Estimated by a model fitted to DFT

1. Nb5B6(010) with a Ti8C5(01-15) overlayer: surrogate r²SCAN+rVV10 W_sep 4.58 J/m²
2. RuAl2(001) with a PbClF(001) overlayer: surrogate r²SCAN+rVV10 W_sep 0.52 J/m²
3. CoAl(110) in contact with ReB2(11−20) (rhenium diboride type): surrogate r²SCAN+rVV10 (remark: this method has passed no lab check, and failed one on pairs that react) W_sep 4.49 J/m²
4. ZrB2(0001) with a TiAl(101) overlayer: surrogate r²SCAN+rVV10 W_sep 5.38 J/m²
5. GaSe(0001) (P6_3/mmc) with a Hf3Ge2(110) overlayer: surrogate r²SCAN+rVV10 (remark: this method failed a lab check: work of separation) W_sep 1.16 J/m²
6. Cmcm ScSi(010) on Fm-3m Ag(110): surrogate r²SCAN+rVV10 W_sep 2.31 J/m²
7. P-3m1 CaMg2As2(10-11) on P-3m1 SrZn2As2(10-11): surrogate r²SCAN+rVV10 W_sep 1.28 J/m²
8. Fm-3m VN(100) on Pmmn RuB2(110): surrogate r²SCAN+rVV10 W_sep 1.98 J/m²
9. Co2AlSi2(01-11) with a CoPt(001) overlayer: surrogate r²SCAN+rVV10 W_sep 4.62 J/m²
10. β-W(111) with a Zr5Te6(10-10) overlayer: surrogate r²SCAN+rVV10 W_sep 3.41 J/m²
11. NiAl(110) in contact with IrO2(101) (rutile type): surrogate r²SCAN+rVV10 (remark: this method has passed no lab check, and failed one on pairs that react) W_sep 3.43 J/m²
12. ZnF2(101) with a ZrC(100) overlayer: surrogate r²SCAN+rVV10 (remark: this method failed a lab check: work of separation) W_sep 1.21 J/m²
13. La(111) in contact with Ni2B(112) (CuAl2 type): surrogate r²SCAN+rVV10 (remark: this method has passed no lab check, and failed one on pairs that react) W_sep 3.6 J/m²
14. rhombohedral InSe(0001) with a tetragonal ZrO2(100) overlayer: surrogate r²SCAN+rVV10 W_sep 0.48 J/m²
15. ZnGa2O4(111) with a Ti(0001) overlayer: surrogate r²SCAN+rVV10 (remark: this method failed a lab check: work of separation) W_sep 3.99 J/m²
16. CuSbS2(001) with a ThSe(100) overlayer: surrogate r²SCAN+rVV10 (remark: this method failed a lab check: work of separation) W_sep 2.01 J/m²
17. RhSi(100) with a LaSb(100) overlayer: surrogate r²SCAN+rVV10 W_sep 2.09 J/m²
18. Al(100) with a TaAs(103) overlayer: surrogate r²SCAN+rVV10 W_sep 1.7 J/m²
19. Ag(001) in contact with NbN(110) (rock salt type): surrogate r²SCAN+rVV10 (remark: this method has passed no lab check, and failed one on pairs that react) W_sep 2.2 J/m²
20. Na2HgO2(001) with a MgGeN2(100) overlayer: surrogate r²SCAN+rVV10 W_sep 0.9 J/m²
21. NbB2(10-11) with a Zr2InN(0001) overlayer: surrogate r²SCAN+rVV10 W_sep 4.42 J/m²
22. Ti(0001) in contact with Ga2O3(0001) (corundum structure): surrogate r²SCAN+rVV10 (remark: this method failed a lab check: a work of adhesion's change between two substrates) W_sep 3 J/m²
23. PbF2(111) with a Ca2Si(011) overlayer: surrogate r²SCAN+rVV10 W_sep 1.4 J/m²
24. IrO2(100) with a ScB12(100) overlayer: surrogate r²SCAN+rVV10 W_sep 3.79 J/m²
25. Fd-3m MgCu2(110) on Fm-3m Rb2PtCl6(110): surrogate r²SCAN+rVV10 (remark: this method failed a lab check: work of separation) W_sep 1.46 J/m²
26. Ni(001) in contact with NbSi2(0001) (C40 type): surrogate r²SCAN+rVV10 (remark: this method has passed no lab check, and failed one on pairs that react) W_sep 5.04 J/m²
27. P42/mnm RuO2(101) on I4/mmm TaNi2(110): surrogate r²SCAN+rVV10 W_sep 3.66 J/m²
28. Pd(111) in contact with NaF(110) (rock salt type): surrogate r²SCAN+rVV10 (remark: this method failed a lab check: a work of adhesion's change between two substrates) W_sep 0.63 J/m²
29. R-3m NaScO2(0001) on Cmc21 Si2N2O(100): surrogate r²SCAN+rVV10 W_sep 1.18 J/m²
30. SnO2(110) with a Ba2PCl(10-14) overlayer: surrogate r²SCAN+rVV10 W_sep 1.45 J/m²
31. Cu(110) with a TiRu(111) overlayer: surrogate r²SCAN+rVV10 W_sep 3.92 J/m²
32. P63/mmc MnAs(10-11) on P63/mmc La(0001): surrogate r²SCAN+rVV10 W_sep 2.67 J/m²